Zn2MgTe3 (Cc), (010) surface plane / ML-r2SCAN+rVV10 / E_vac − E_VBM: 5.67 eV
Gd3Si5/c-BN(001) metal-semiconductor junction / ML-DFT (r2SCAN) / interface energy: 3.13 J/m^2